MgSr$_{5}$S$_{6}$ (C2/m) was studied in ML-HSE06 hybrid DFT, where its refractive index equals 2.09.
Within ML-HSE06 hybrid DFT, Sb(TeO3)F (Pnma) is found to have a refractive index of 1.92.
MgCuS$_{2}$ (Pna2$_{1}$) was studied in ML-HSE06 hybrid DFT, where its refractive index equals 2.56.
ZnGa2Te3Se (P1) was studied in ML-HSE06 hybrid DFT, where its refractive index equals 2.84.
K$_{3}$SbO$_{4}$ (Pnma) was studied in ML-HSE06 hybrid DFT, where its refractive index equals 1.583.
Nb$_{2}$TlIF$_{15}$ (P1) was studied in ML-r2SCAN+rVV10 and HSE06, where its refractive index equals 1.562.
Within ML-r2SCAN meta-GGA, Sr2Nb2O7 (P-1) is found to have a refractive index of 1.83.
Within ML-HSE06 hybrid DFT, Ag$_{3}$NbP$_{2}$S$_{2}$ (Cmm2) is found to have a refractive index of 2.93.